compound, symmetry, case, functional, remark, result
Y5HfN4, "C2/m, monoclinic", -, ML-r²SCAN, -, bulk over shear modulus 1.49
LaSr6Ba, "C2/m, monoclinic", -, ML-r²SCAN, -, Debye temperature 131 K
SnWO4, Pbcn, "W vacancy, in the growth that favours it most", ML-r²SCAN with HSE06 band edges, further charges may be stable, formation energy with Fermi level at valence band top (charge +2) 4.94 eV
Cs2TlAl3F12, R-3m, -, ML-r²SCAN shifted to the HSE06 gap, -, refractive index at long wavelengths 1.505